Task: estimate the ML-r2SCAN, against HSE06's band edges result for a Cu interstitial (Cuᵢ) in MgGeO₃ (No. 14).
Answer: deepest defect transition level, from the nearer of the VBM and CBM 1.58 eV

Q: What does ML-r2SCAN, against HSE06's band edges give for a Zn interstitial (Znᵢ) in In₄Sn₃O₁₂ (No. 2)?
A: The deepest defect transition level, from the nearer of the VBM and CBM is 0.332 eV.

Q: What does ML-r2SCAN, against HSE06's band edges give for a H interstitial (Hᵢ) in CdAlSbSe (No. 160)?
A: The deepest defect transition level, from the nearer of the VBM and CBM is 0.372 eV.

Q: What does ML-r2SCAN, against HSE06's band edges give for a Ge-for-Cs substitution (GeCs) in CsGaTeS (No. 9)?
A: The deepest defect transition level, from the nearer of the VBM and CBM is 1.29 eV.

Task: estimate the ML-r2SCAN+rVV10, against HSE06's band edges result for a H interstitial (Hᵢ) in MoSe₂Te₂ (No. 176).
Answer: deepest defect transition level, from the nearer of the VBM and CBM 0.342 eV

Task: estimate the ML-r2SCAN, against HSE06's band edges result for a Ca-for-Y substitution (CaY) in YF₃ (No. 62).
Answer: deepest defect transition level, from the nearer of the VBM and CBM 1.80 eV

Task: estimate the ML-r2SCAN, against HSE06's band edges result for a H interstitial (Hᵢ) in RuSe₂ (No. 58).
Answer: deepest defect transition level, from the nearer of the VBM and CBM 0.317 eV

Q: What does ML-r2SCAN, against HSE06's band edges give for a Sb-for-Si substitution (SbSi) in SiO₂ (No. 154)?
A: The deepest defect transition level, from the nearer of the VBM and CBM is 3.87 eV.

Task: estimate the ML-r2SCAN, against HSE06's band edges result for interstitial H in NaBeSnPN4 (I-4).
Answer: deepest defect transition level, from the nearer of the VBM and CBM 0.68 eV

Q: What does ML-r2SCAN, against HSE06's band edges give for a K interstitial (Kᵢ) in Ca₃Al₂Ge₃O₁₂ (No. 230)?
A: The deepest defect transition level, from the nearer of the VBM and CBM is 1.25 eV.

Q: What does ML-r2SCAN+rVV10, against HSE06's band edges give for a Tl-for-Zn substitution (TlZn) in MgCd₂ZnSe₄ (No. 82)?
A: The deepest defect transition level, from the nearer of the VBM and CBM is 0.65 eV.

Task: estimate the ML-r2SCAN+rVV10, against HSE06's band edges result for a H interstitial (Hᵢ) in Sn(CO₃)₂ (No. 148).
Answer: deepest defect transition level, from the nearer of the VBM and CBM 1.22 eV

Q: What does ML-r2SCAN+rVV10, against HSE06's band edges give for a Na interstitial (Naᵢ) in SbAsS₃ (No. 62)?
A: The deepest defect transition level, from the nearer of the VBM and CBM is 0.350 eV.

Q: What does ML-r2SCAN, against HSE06's band edges give for a vanadium-for-Al substitution in Al₅P₃Te₃ (No. 9)?
A: The deepest defect transition level, from the nearer of the VBM and CBM is 0.415 eV.

Q: What does ML-r2SCAN+rVV10, against HSE06's band edges give for a H interstitial (Hᵢ) in SnGe₇Te₈ (No. 160)?
A: The deepest defect transition level, from the nearer of the VBM and CBM is 0.148 eV.

Task: estimate the ML-r2SCAN+rVV10, against HSE06's band edges result for a Mn-for-In substitution (MnIn) in CdInPSe (No. 160).
Answer: deepest defect transition level, from the nearer of the VBM and CBM 0.470 eV

Task: estimate the ML-r2SCAN+rVV10, against HSE06's band edges result for a H interstitial (Hᵢ) in PbTe (No. 63).
Answer: deepest defect transition level, from the nearer of the VBM and CBM 0.252 eV

Q: What does ML-r2SCAN, against HSE06's band edges give for a Co interstitial (Coᵢ) in MgSiAsP (No. 24)?
A: The deepest defect transition level, from the nearer of the VBM and CBM is 0.67 eV.

Q: What does ML-r2SCAN+rVV10, against HSE06's band edges give for a Zn interstitial (Znᵢ) in WBSe₃ (No. 160)?
A: The deepest defect transition level, from the nearer of the VBM and CBM is 0.58 eV.

Q: What does ML-r2SCAN, against HSE06's band edges give for an As-for-O substitution (AsO) in K₂PbOTe (No. 2)?
A: The deepest defect transition level, from the nearer of the VBM and CBM is 1.02 eV.

Q: What does ML-r2SCAN+rVV10, against HSE06's band edges give for a Bi-for-Te substitution (BiTe) in CdZnTe₂ (No. 122)?
A: The deepest defect transition level, from the nearer of the VBM and CBM is 0.70 eV.

Task: estimate the ML-r2SCAN, against HSE06's band edges result for a Cu interstitial (Cuᵢ) in Bi₃NbO₇ (No. 20).
Answer: deepest defect transition level, from the nearer of the VBM and CBM 1.11 eV

Q: What does ML-r2SCAN, against HSE06's band edges give for a F interstitial (Fᵢ) in Sr₂Mg₂Sc₆O₁₃ (No. 4)?
A: The deepest defect transition level, from the nearer of the VBM and CBM is 1.56 eV.

Task: estimate the ML-r2SCAN, against HSE06's band edges result for a H interstitial (Hᵢ) in Zn₂TiO₄ (No. 74).
Answer: deepest defect transition level, from the nearer of the VBM and CBM 0.345 eV